Formula; Functional; Remark; Formation energy [eV/atom]
a-Ga0.49Sr0.46Ta0.05O0.74N0.38; ML-r2SCAN; a learned potential made the glass; -2.04
amorphous As48Sc46Y6 oxynitride with 31% N; ML-r2SCAN; a learned potential made the glass; -2.23
a-Ge3As4Te90S3 (at.%); ML-r2SCAN+D3; a learned potential made the glass; 0.11
a-SiO2–Al2O3–Ta2O5 (88.3 mol% SiO2, 7.8 mol% Al2O3, 3.9 mol% Ta2O5); ML-r2SCAN; a learned potential made the glass; -2.93
amorphous Ge13Si18Se69; ML-r2SCAN+D3; a learned potential made the glass; -0.28
a-Si0.67Sc0.22Ti0.11O1.33N0.37; ML-r2SCAN; a learned potential made the glass; -2.63
a-Si6Sb3Te91 (at.%); ML-r2SCAN+D3; a learned potential made the glass; 0.10
a-As32Te51Se17 (at.%); ML-r2SCAN+D3; a learned potential made the glass; 0.09
amorphous Sb24Se19S57; ML-r2SCAN+D3; a learned potential made the glass; -0.06
amorphous Ge23Ga8As69; ML-r2SCAN+D3; a learned potential made the glass; -0.13
a-(Al2O3)0.343(SiO2)0.571(Sc2O3)0.086; ML-r2SCAN; a learned potential made the glass; -3.09
amorphous Sb93Mg7 oxynitride with 35% N; ML-r2SCAN; a learned potential made the glass; -1.18
a-(SiO2)0.718(Al2O3)0.186(Ta2O5)0.096; ML-r2SCAN; a learned potential made the glass; -2.96
amorphous Si76Ti24 oxide; ML-r2SCAN; a learned potential made the glass; -2.94
a-Si23Sb17Te13Se47 (at.%); ML-r2SCAN+D3; a learned potential made the glass; -0.24
a-(MgO)0.734(Al2O3)0.241(Ta2O5)0.025; ML-r2SCAN; a learned potential made the glass; -2.95
amorphous Y37Al35Si28 oxide; ML-r2SCAN; a learned potential made the glass; -3.34
a-TeO2–MgO (81 mol% TeO2, 19 mol% MgO); ML-r2SCAN; a learned potential made the glass; -1.63
amorphous Sb34S66; ML-r2SCAN+D3; a learned potential made the glass; -0.17
a-(Al2O3)0.386(La2O3)0.368(SiO2)0.246; ML-r2SCAN; a learned potential made the glass; -3.38
a-SiO2–Y2O3 (90.7 mol% SiO2, 9.3 mol% Y2O3); ML-r2SCAN; a learned potential made the glass; -3.05
amorphous silicon magnesium oxynitride (Si0.7Mg0.3O1.195N0.337); ML-r2SCAN; a learned potential made the glass; -2.45
a-Ge32Si13Te55 (at.%); ML-r2SCAN+D3; a learned potential made the glass; 0.06
a-Sb21Te32Se47 (at.%); ML-r2SCAN+D3; a learned potential made the glass; -0.03